Compound; Symmetry; System; Functional; Remark; Result
Hf4GaCu4GeRh2; R-3m; -; ML-r2SCAN; -; plasma energy 2.89 eV
MnNaCs2F6; I4/mmm, #139; -; ML-r2SCAN+U and HSE06; -; electronic contribution to the dielectric constant 2.28
VFeO4; I4_1/amd, #141; (100) face; ML-r2SCAN; -; IP 7.65 eV
BaBiO3; Fm-3m; (110) surface; ML-r2SCAN; -; electron work function 4.66 eV
Nb6Tb; R-3, #148; (02-21) face; ML-r2SCAN; -; surface energy σ 1.90 J m⁻²
MoOCl4; P-1, #2; -; ML-r2SCAN; -; directionally averaged lattice thermal conductivity κ_l at room temperature for a monoisotopic composition (Peierls–Boltzmann equation, r2SCAN) 0.94 W/(m K)
ZrOSCl6; P2_1/c, #14; (11-1) face; ML-r2SCAN+rVV10; -; surface energy σ 0.15 J m⁻²
K0.5Na0.5NbO3/AgTa0.25Nb0.75O3 heterojunction (substrate: Y0.5Bi0.5Ga0.25Lu0.75O3(001)); -; -; an ML model of a dielectric-dependent hybrid with spin–orbit coupling; this method failed a lab check; valence band offset of K0.5Na0.5NbO3 with respect to AgTa0.25Nb0.75O3 -0.48 eV
Sb16Se84 glass (at.%); -; -; ML-r2SCAN+rVV10; a learned potential made the glass; formation energy relative to the pure elements 0.01 eV per atom
V2O2Te; I4/mmm, #139; -; ML-r2SCAN; -; bulk modulus 110 GPa
Ca4TiAs; C2/c; -; ML-r2SCAN; -; bulk modulus 27.9 GPa
Sr2OF2; P-3m1, #164; -; ML-PBE0; -; electronic contribution to the dielectric constant 2.48
amorphous Si97Sc3 oxynitride with 20% N; -; -; ML-r2SCAN; a learned potential made the glass; energy of formation (E_form) -2.48 eV per atom
NbNaCs2OF5; Cm, #8; -; ML-HSE06; -; electronic contribution to the dielectric constant 2.46
Ba9As2S6; P-31m; neutral S vacancy, S-rich; ML-r2SCAN; -; ΔE_f 4.92 eV
Mg39PbO40; P-1, #2; -; ML-DD-r2SCANH with spin-orbit coupling; -; predicted band-gap energy 5.42 eV
(SiO2)0.54(Al2O3)0.241(Y2O3)0.219 glass; -; -; ML-r2SCAN; a learned potential made the glass; predicted band gap including tail states 4.56 eV
InLaS3; P2_1/c, #14; (001) face; ML-r2SCAN+rVV10; -; IP 6.04 eV
TiAl(101)/lithium niobate-structured LiTaO3(10−10) interface; -; -; ML-r2SCAN+rVV10; this method failed a lab check; work of separation 1.76 J m⁻²
Pd2As; P4/nmm, #129; (102) face; ML-RPBE; -; DFT-RPBE OH adsorption energy 0.60 eV
In0.125Ga0.875P/Al0.9375Ga0.0625As0.125P0.875 heterojunction (substrate: GaAs(001)); -; -; ML-HSE06 with spin–orbit coupling; this method failed a lab check; valence band offset of In0.125Ga0.875P with respect to Al0.9375Ga0.0625As0.125P0.875 0.47 eV
SnLa4GeO; Cmmm, #65; -; ML-r2SCAN; -; formation enthalpy -1.48 eV per atom
IrLiSe2; I4/mmm, #139; -; ML-r2SCANh; -; formation enthalpy -0.69 eV per atom
AlZn2AgS4; I-42m, #121; Ni on the Zn site; ML-HSE06; further charges may be stable; (+/0) thermodynamic transition level above the valence band edge 0.12 eV
Ho2SiO4Te; Pbcm; neutral O vacancy, O-rich; ML-r2SCAN; -; ΔE_f 5.98 eV
Zn2AgO4; I4_1/a, #88; pair of Zn_Ag and Ag_Zn antisite defects, charge: 0; ML-r2SCAN; -; close anti-site pair energy 0.79 eV
(SnO2)0.647(In2O3)0.156(GeO2)0.197 glass; -; -; ML-r2SCAN; a learned potential made the glass; static dielectric constant 14.2
Ni3B(010) (Pnma) contact to CsHgF3(100) (Pm-3m); -; -; ML-r2SCAN+rVV10 with HSE06 band edges; this method failed a lab check; Schottky barrier to the conduction band 0.03 eV
β-Al1.25In0.5Ga0.25O3/β-Al0.25In0.5Ga1.25O3 on β-Al0.5In0.25Ga1.25O3(−201); -; -; an ML model of a dielectric-dependent hybrid with spin–orbit coupling; this method failed a lab check; conduction band offset of β-Al0.25In0.5Ga1.25O3 with respect to β-Al1.25In0.5Ga0.25O3 -0.64 eV
(Ta2O5)0.242(TiO2)0.46(PbO)0.298 glass; -; -; ML-r2SCAN+rVV10; a learned potential made the glass; elastic modulus 73 GPa
HfO2–MoSb interface; -; -; ML-r2SCAN; a learned potential made the glass; unrelaxed interfacial separation energy per unit area 0.33 J m⁻²
Sn44Sb32Se24 glass (at.%); -; -; ML-r2SCAN with HSE06's shift; "a learned potential made the glass; this method failed a lab check"; predicted Tauc gap 0.27 eV